Surrogate-model predictions

| formula | space group | case | theory | result |
|---|---|---|---|---|
| α-alumina | R-3c | Ti_Al–F_i center | ML-predicted hybrid DFT (HSE06) | pair binding energy (energy cost of separating the pair) for Fermi level at the conduction band minimum 0.06 eV |
| monoclinic HfO2 | P21/c | interstitial F next to interstitial Na | surrogate hybrid DFT (HSE06) | pair binding energy (energy cost of separating the pair) for neutral defects 4.9 eV |
| ordered Hf0.5Zr0.5O2 | Pc | Li_Hf–V_Zr center, an ordered alloy | ML-predicted hybrid DFT (HSE06) | pair binding energy (energy cost of separating the pair) for (Li_Hf–V_Zr)′′′′ formed from Li_Hf′′′ + V_Zr′ 0.43 eV |
| monoclinic ZrO2 | P21/c | Ba on Zr's site next to Ta on Zr's site | ML-predicted hybrid DFT (HSE06) | pair binding energy (energy cost of separating the pair) for (Ba_Zr–Ta_Zr)^{••} formed from Ba_Zr^{•} + Ta_Zr^{•} 0.07 eV |